{"formula": "MgCoTeO6", "sg": "P-31c", "xc": "ML-r²SCAN+U shifted to the HSE06 gap", "static electronic birefringence": 0.258}
{"formula": "BaFe2Pt4", "sg": "P1", "xc": "ML-r²SCAN", "interband contribution to ε2 at 1 eV": 35.7}
{"formula": "MgB4O6F2", "sg": "P-1, No. 2", "xc": "ML-r²SCAN + spin-orbit coupling", "valence-band spin splitting Δv [meV]": 0.00}
{"formula": "CaPt4Cu", "sg": "P6/mmm", "xc": "ML-r²SCAN", "R at λ = 650 nm [%]": 63.3}
{"formula": "alpha-Cr2CaO4", "xc": "ML-r²SCAN+U", "vibrational free energy at 200 K [meV per atom]": 66.5}
{"formula": "Al4TiLa7N6", "sg": "P-3m1, No. 164", "xc": "ML-r²SCAN", "interband contribution to ε2 at 3 eV": 8.5}
{"formula": "SI", "sg": "P-1, No. 2", "xc": "ML-HSE", "estimated Eg (direct) [eV]": 2.43}
{"formula": "BiPd2La", "sg": "Pm-3n, No. 223", "xc": "ML-r²SCAN+rVV10", "total DOS at the Fermi energy [per eV per atom]": 0.359}
{"formula": "NiSiP2", "sg": "P-4m2, No. 115", "xc": "ML-r²SCAN", "total DOS at the Fermi energy [per eV per atom]": 0.294}
{"formula": "PtPd5Zr6", "sg": "Cmmm, No. 65", "xc": "ML-r²SCAN", "spin-orbit-corrected cohesive energy E_coh [eV atom⁻¹]": 5.63}
{"formula": "RuRh4Y2Ge3", "sg": "P-4m2, No. 115", "xc": "ML-r²SCAN", "resistivity–mean free path product along the best axis [×10⁻¹⁶ Ω m²]": 18.4}
{"formula": "(Bi2O3)0.432(PbO)0.485(Nb2O5)0.083 glass", "xc": "ML-r²SCAN+rVV10", "remark": "a learned potential made the glass", "average cation coordination number": 4.76}
{"formula": "Pt2Co21Fe9", "sg": "Pmmm, No. 47", "xc": "ML-r²SCAN", "position of the lowest plasmon resonance [eV]": 13.7}
{"formula": "RbNaAlCuP2", "sg": "Pnma", "xc": "ML-r²SCAN+rVV10", "energy difference between the first and second conduction bands [eV]": 0.13}
{"formula": "NbScMnO6", "sg": "P-31c, No. 163", "xc": "ML-r²SCAN", "DOS effective mass m*_DOS (holes) [m0]": 5.2}
{"formula": "Zn9CuNi2", "sg": "P4/mmm, No. 123", "xc": "ML-r²SCAN", "hyperbolic spectral bandwidth Δ(ħω) [eV]": 0.000}